Estimates, from a fitted model

# ML-estimated formation energy [eV/atom]; ML-estimated total thermal conductivity [W/m·K]; ML-estimated incompressibility [GPa]; ML-estimated average atomic volume [Å^3]; ML-estimated polycrystalline shear modulus [GPa]
GeNi2 is -0.31, 22.0, 178, 11.6, 49.1
titanium diphosphide is -0.88, 12.7, 151, 14.4, 99
MgHBr is -1.07, 3.34, 20.5, 18.6, 15.5
RePd3 is 0.00, 46.1, 233, 14.4, 101
BaPm6Au2O13 is -2.99, 1.93, 138, 14.8, 61
Hf2Ge3 is -0.63, 8.5, 131, 17.9, 71
H8MgO8Se (P2_1/c) is -1.26, 1.27, 29.3, 9.4, 16.6
VMo2 is -0.07, 103, 238, 15.0, 88
MgRh2 is -0.26, 23.7, 158, 15.3, 52
TaSb (P63/mmc) is -0.21, 11.6, 133, 21, 71
NaH2NO3 is -0.90, 1.40, 20.3, 11.3, 10.0
Mo3C2 is -0.15, 22.5, 327, 11.5, 163
ZrTa2 is -0.05, 16.3, 143, 20, 34.1
Ca5Ga6O14 is -2.72, 5.4, 108, 13.4, 47.8
RhClO is -0.87, 14.3, 41.0, 16.1, 27.3
Al2Sb is -0.06, 47.6, 58, 22, 23.2
Ca3Na3ZnF11 is -3.55, 1.70, 57, 13.3, 25.5
Cl2O5 is -0.03, 2.20, 10.7, 15.9, 7.2
BiS0.83Se0.17I is -0.39, 0.63, 24.0, 30, 12.3
PdP is -0.49, 17.7, 136, 15.5, 48.0
Cs3H4I3O10 is -1.03, 0.66, 18.1, 17.9, 9.1
CsPd2Br5 is -0.89, 0.84, 12.7, 31, 6.4
Ti0.2Ru0.8O2 is -1.52, 9.7, 250, 10.6, 90
Mg0.13Ni0.87O is -1.49, 12.9, 186, 9.2, 94